According to ML-HSE06 + SOC, a Hg0.125Mg0.875Se/In0.75Al0.25As0.9375Sb0.0625 heterostructure, strained to In0.3125Al0.6875As (001) (remark: this method failed a lab check) has a hole barrier from Hg0.125Mg0.875Se into In0.75Al0.25As0.9375Sb0.0625 of -1.51 eV.

At the ML-HSE06 + SOC level, an In0.625Al0.1875Ga0.1875As/Al0.125Ga0.875As0.3125Sb0.6875 heterostructure, strained to GaAs0.1875Sb0.8125 (001) (remark: this method failed a lab check) shows a hole barrier from In0.625Al0.1875Ga0.1875As into Al0.125Ga0.875As0.3125Sb0.6875 of -0.47 eV.

According to ML-HSE06 + SOC, a Si0.1875Ge0.8125/Si0.6875Ge0.3125 heterostructure, strained to Ge (110) (remark: this method failed a lab check) has a hole barrier from Si0.1875Ge0.8125 into Si0.6875Ge0.3125 of 0.28 eV.

At the ML-HSE06 + SOC level, a Ge/Si0.5Ge0.375Sn0.125 heterostructure, strained to Zn0.625Cd0.375Se (001) (remark: this method failed a lab check) shows a hole barrier from Ge into Si0.5Ge0.375Sn0.125 of 0.25 eV.

According to ML-HSE06 + SOC, an In0.125Al0.8125Ga0.0625As/Al0.5625Ga0.4375As heterostructure, strained to Si0.875Ge0.125 (001) (remark: this method failed a lab check) has a hole barrier from In0.125Al0.8125Ga0.0625As into Al0.5625Ga0.4375As of -0.08 eV.

At the ML-HSE06 + SOC level, an AlAs0.8125P0.1875/In0.9375Al0.0625P heterostructure, strained to AlP0.4375Sb0.5625 (001) (remark: this method failed a lab check) shows a hole barrier from AlAs0.8125P0.1875 into In0.9375Al0.0625P of 0.04 eV.

According to ML-HSE06 + SOC, an In0.5Al0.3125Ga0.1875As/Al0.0625Ga0.9375Sb heterostructure, strained to GaSb (001) (remark: this method failed a lab check) has a hole barrier from In0.5Al0.3125Ga0.1875As into Al0.0625Ga0.9375Sb of -0.56 eV.

According to ML-HSE06 + SOC, an In0.125Al0.25Ga0.625As/Si0.125Ge0.875 heterostructure, strained to GaAs (001) (remark: this method failed a lab check) has a hole barrier from In0.125Al0.25Ga0.625As into Si0.125Ge0.875 of -0.57 eV.

At the ML-HSE06 + SOC level, a Zn0.875Cd0.125Se/In0.0625Al0.1875Ga0.75As heterostructure, strained to InP (001) (remark: this method failed a lab check) shows a hole barrier from Zn0.875Cd0.125Se into In0.0625Al0.1875Ga0.75As of -0.81 eV.

According to ML-HSE06 + SOC, an Al0.375Ga0.625As0.0625Sb0.9375/In0.1875Ga0.8125As0.125Sb0.875 heterostructure, strained to Al0.875Ga0.125Sb (001) (remark: this method failed a lab check) has a hole barrier from Al0.375Ga0.625As0.0625Sb0.9375 into In0.1875Ga0.8125As0.125Sb0.875 of -0.15 eV.

According to ML-HSE06 + SOC, an In0.0625Al0.125Ga0.8125As0.3125P0.6875/GaAs0.4375P0.5625 heterostructure, strained to GaP (001) (remark: this method failed a lab check) has a hole barrier from In0.0625Al0.125Ga0.8125As0.3125P0.6875 into GaAs0.4375P0.5625 of -0.12 eV.

According to ML-HSE06 + SOC, an AlP0.0625Sb0.9375/In0.875Al0.125P heterostructure, strained to Ge (110) (remark: this method failed a lab check) has a hole barrier from AlP0.0625Sb0.9375 into In0.875Al0.125P of 1.04 eV.

At the ML-HSE06 + SOC level, an InAs/Cd0.6875Mg0.3125S heterostructure, strained to InP (001) (remark: this method failed a lab check) shows a hole barrier from InAs into Cd0.6875Mg0.3125S of 1.71 eV.

According to ML-HSE06 + SOC, an In0.375Al0.1875Ga0.4375As/In0.4375Ga0.5625As heterostructure, strained to GaSb (110) (remark: this method failed a lab check) has a hole barrier from In0.375Al0.1875Ga0.4375As into In0.4375Ga0.5625As of -0.07 eV.

At the ML-HSE06 + SOC level, a Ge/Al0.1875Ga0.8125As0.75P0.25 heterostructure, strained to Si0.25Ge0.75 (001) (remark: this method failed a lab check) shows a hole barrier from Ge into Al0.1875Ga0.8125As0.75P0.25 of 0.81 eV.

At the ML-HSE06 + SOC level, an InAs/In0.1875Al0.8125As heterostructure, strained to GaAs (001) (remark: this method failed a lab check) shows a hole barrier from InAs into In0.1875Al0.8125As of 0.70 eV.

According to ML-HSE06 + SOC, an In0.4375Ga0.5625As/In0.6875Ga0.3125P heterostructure, strained to In0.0625Ga0.9375As (001) (remark: this method failed a lab check) has a hole barrier from In0.4375Ga0.5625As into In0.6875Ga0.3125P of 0.56 eV.

At the ML-HSE06 + SOC level, an In0.1875Ga0.8125As0.6875Sb0.3125/Al0.5Ga0.5As0.375Sb0.625 heterostructure, strained to InP (110) (remark: this method failed a lab check) shows a hole barrier from In0.1875Ga0.8125As0.6875Sb0.3125 into Al0.5Ga0.5As0.375Sb0.625 of -0.01 eV.

According to ML-HSE06 + SOC, an In0.0625Ga0.9375As/In0.125Ga0.875As0.8125P0.1875 heterostructure, strained to GaAs (001) (remark: this method failed a lab check) has a hole barrier from In0.0625Ga0.9375As into In0.125Ga0.875As0.8125P0.1875 of 0.07 eV.

At the ML-HSE06 + SOC level, an In0.3125Ga0.6875As0.8125P0.1875/Al0.25Ga0.75Sb heterostructure, strained to AlAs0.4375Sb0.5625 (001) (remark: this method failed a lab check) shows a hole barrier from In0.3125Ga0.6875As0.8125P0.1875 into Al0.25Ga0.75Sb of -0.56 eV.

According to ML-HSE06 + SOC, a Zn0.1875Cd0.8125S/ZnS0.375Se0.625 heterostructure, strained to ZnS0.1875Se0.8125 (001) (remark: this method failed a lab check) has a hole barrier from Zn0.1875Cd0.8125S into ZnS0.375Se0.625 of -0.41 eV.

According to ML-HSE06 + SOC, a ZnSe/Cd0.125Mg0.875S0.4375Te0.5625 heterostructure, strained to InP (110) (remark: this method failed a lab check) has a hole barrier from ZnSe into Cd0.125Mg0.875S0.4375Te0.5625 of -0.14 eV.

According to ML-HSE06 + SOC, a GaAs0.25P0.75/Al0.625Ga0.375Sb heterostructure, strained to In0.875Al0.125As (001) (remark: this method failed a lab check) has a hole barrier from GaAs0.25P0.75 into Al0.625Ga0.375Sb of -0.26 eV.

According to ML-HSE06 + SOC, an InAs0.75P0.25/In0.875Al0.125As heterostructure, strained to Al0.8125Ga0.1875Sb (001) (remark: this method failed a lab check) has a hole barrier from InAs0.75P0.25 into In0.875Al0.125As of -0.02 eV.

According to ML-HSE06 + SOC, In0.9375Al0.0625As0.5625P0.4375/Al0.125Ga0.875Sb on In0.4375Al0.5625Sb(001) (remark: this method failed a lab check) has a hole barrier from In0.9375Al0.0625As0.5625P0.4375 into Al0.125Ga0.875Sb of -0.50 eV.

According to ML-HSE06 + SOC, an In0.25Al0.375Ga0.375As/In0.875Ga0.125As0.6875P0.3125 heterostructure, strained to GaAs (001) (remark: this method failed a lab check) has a hole barrier from In0.25Al0.375Ga0.375As into In0.875Ga0.125As0.6875P0.3125 of -0.23 eV.

At the ML-HSE06 + SOC level, a Si0.84375Ge0.15625/P0.90625Sn0.09375 heterostructure, strained to Si (001) (remark: this method failed a lab check) shows a hole barrier from Si0.84375Ge0.15625 into P0.90625Sn0.09375 of -0.19 eV.

At the ML-HSE06 + SOC level, Al0.1875Ga0.8125As0.1875P0.8125/GaAs0.75P0.25 on GaP0.6875Sb0.3125(001) (remark: this method failed a lab check) shows a hole barrier from Al0.1875Ga0.8125As0.1875P0.8125 into GaAs0.75P0.25 of -0.27 eV.

At the ML-HSE06 + SOC level, GaAs/In0.25Al0.6875Ga0.0625As on GaAs(110) (remark: this method failed a lab check) shows a hole barrier from GaAs into In0.25Al0.6875Ga0.0625As of 0.25 eV.

According to ML-HSE06 + SOC, a GaAs0.125Sb0.875/In0.5Al0.5As heterostructure, strained to InP (001) (remark: this method failed a lab check) has a hole barrier from GaAs0.125Sb0.875 into In0.5Al0.5As of 1.05 eV.

At the ML-HSE06 + SOC level, a CdSe/Zn0.3125Mg0.6875Te heterostructure, strained to Zn0.25Cd0.75Se (001) (remark: this method failed a lab check) shows a hole barrier from CdSe into Zn0.3125Mg0.6875Te of -0.50 eV.

According to ML-HSE06 + SOC, an Al0.625Ga0.375As/Ge0.875Sn0.125 heterostructure, strained to GaAs (110) (remark: this method failed a lab check) has a hole barrier from Al0.625Ga0.375As into Ge0.875Sn0.125 of -1.26 eV.